# Estimates from a network trained on simulations for known or invented materials (not simulated directly)

ML-HSE06 run on Al₂Ag₂TeS₃ (I4̄2d, tetragonal), Te-on-Al antisite (remark: further charges may be stable) finished: transition level above valence band (0/-1) = 1.4 eV
ML-r2SCAN+rVV10 run on black arsenic, dilute Ti dopant finished: heat of solution from its element = -0.6 eV